formula; functional; remark; ideal work of separation [J m⁻²]
SrCO₃(001) [Pnma]/GaAs(111)B [F4̄3m] junction; ML-r2SCAN+rVV10; this method failed a lab check; 0.76